an orthorhombic MoO3(100)/tetragonal AlGaAs2(001) [zincblende (100)] junction was studied in ML-r2SCAN+rVV10, where its minimum interfacial distance equals 1.94 Å.
Pn-3m Ag2O(100) on I4/mmm Li2CN2(101) was studied in ML-r2SCAN+rVV10, where its minimum interfacial distance equals 1.90 Å.
Within ML-r2SCAN+rVV10, a rhombohedral Sb(0001)/orthorhombic perovskite YScO3(001) junction, coincidence cell 2 is found to have a minimum interfacial distance of 2.63 Å.
Within ML-r2SCAN+rVV10, R-3c Al2O3(0001) on P42/mnm RuO2(110) is found to have a minimum interfacial distance of 1.82 Å.
a hexagonal Zr(0001)/high-temperature hexagonal BaAl2O4(0001) junction was studied in ML-r2SCAN+rVV10, where its minimum interfacial distance equals 2.20 Å.
Fm-3m Rb2O(100) on I41md NbP(001) was studied in ML-r2SCAN+rVV10, where its minimum interfacial distance equals 3.41 Å.
Within ML-r2SCAN+rVV10, a hexagonal TlInS2(0001)/rhombohedral Ba3As2O8(0001) junction is found to have a minimum interfacial distance of 3.05 Å.
a cubic MgS(100)/orthorhombic ZnGeN2(010) junction was studied in ML-r2SCAN+rVV10, where its minimum interfacial distance equals 2.05 Å.
a tetragonal TiAlN2(001) [rock salt (100)]/zircon-type HfSiO4(100) junction was studied in ML-r2SCAN+rVV10, where its minimum interfacial distance equals 1.93 Å.
a rhombohedral KDyS2(0001)/cubic GaAs(111)B junction, coincidence cell 2 was studied in ML-r2SCAN+rVV10, where its minimum interfacial distance equals 2.32 Å.
a cubic V3Sb(110)/orthorhombic Si2N2O(010) junction was studied in ML-r2SCAN+rVV10, where its minimum interfacial distance equals 1.96 Å.
a cubic HoTe(100)/orthorhombic PdSi(011) junction was studied in ML-r2SCAN+rVV10, where its minimum interfacial distance equals 2.72 Å.
Within ML-r2SCAN+rVV10, a D019 Ti3Al(0001)/orthorhombic GeSe(001) junction is found to have a minimum interfacial distance of 2.44 Å.
a trigonal GeO2(10-11)/α-SrTa2O6(001) junction was studied in ML-r2SCAN+rVV10, where its minimum interfacial distance equals 1.76 Å.
Within ML-r2SCAN+rVV10, a foordite SnNb2O6(100)/α-SrTa2O6(100) junction is found to have a minimum interfacial distance of 2.16 Å.
a body-centered cubic Li(100)/rhombohedral AlF3(0001) junction, coincidence cell 3 was studied in ML-r2SCAN+rVV10, where its minimum interfacial distance equals 1.79 Å.
Within ML-r2SCAN+rVV10, an orthorhombic BaPdS2(010)/orthorhombic RuAs2(010) junction is found to have a minimum interfacial distance of 2.62 Å.
Within ML-r2SCAN+rVV10, Fm-3m Pd(111) on P2/c InTaO4(110) is found to have a minimum interfacial distance of 2.11 Å.
Within ML-r2SCAN+rVV10, a tetragonal SrNb4O6(001)/rhombohedral CdCN2(01-12) junction is found to have a minimum interfacial distance of 2.32 Å.
a cubic Cs2PbCl6(100)/monoclinic BiO2(001) junction was studied in ML-r2SCAN+rVV10, where its minimum interfacial distance equals 2.83 Å.
Within ML-r2SCAN+rVV10, a cubic NaCl(110)/trigonal SiO2(01-11) junction, coincidence cell 2 is found to have a minimum interfacial distance of 2.05 Å.
Within ML-r2SCAN+rVV10, a cubic HfRu(100)/hexagonal MoS2(0001) junction is found to have a minimum interfacial distance of 2.40 Å.
a P-Ti3AlC(100)/tetragonal SnO(001) junction was studied in ML-r2SCAN+rVV10, where its minimum interfacial distance equals 2.71 Å.
Within ML-r2SCAN+rVV10, a monoclinic SrAl4O7(110)/body-centered cubic W(110) junction is found to have a minimum interfacial distance of 2.00 Å.
Within ML-r2SCAN+rVV10, a rhombohedral NaLuS2(10-14)/tetragonal Sr2TiO4(001) junction is found to have a minimum interfacial distance of 2.19 Å.
Pm-3m SrTiO3(110) on P-43m Cu3NbS4(110) was studied in ML-r2SCAN+rVV10, where its minimum interfacial distance equals 1.89 Å.
Within ML-r2SCAN+rVV10, P4/mmm CuAu(001) on I41/a NbO2(100) is found to have a minimum interfacial distance of 1.88 Å.
Within ML-r2SCAN+rVV10, a trigonal BaMg2As2(0001)/eulytine-type Bi4Ge3O12(100) junction is found to have a minimum interfacial distance of 1.87 Å.
Ia-3 Dy2O3(110) on F-43m InP(110), fit 2 was studied in ML-r2SCAN+rVV10, where its minimum interfacial distance equals 2.12 Å.
Within ML-r2SCAN+rVV10, C2/c Ta2O5(100) on I41/amd YPO4(100) is found to have a minimum interfacial distance of 2.17 Å.
a cubic BeS(110)/rhombohedral BaSnF6(10-10) junction was studied in ML-r2SCAN+rVV10, where its minimum interfacial distance equals 1.56 Å.
Within ML-r2SCAN+rVV10, a hexagonal PdTe(10-10)/cubic LaSb(100) junction is found to have a minimum interfacial distance of 2.78 Å.